Neural-network predictions for known or invented materials (not calculations):

trigonal S2Te3 in P3221
functional: ML-HSE06
electronic polarisability: 29.0 Å³ per formula unit

monoclinic BaHfO8Ta2 in C2/m
functional: ML-HSE06
electronic polarisability: 20.5 Å³ per formula unit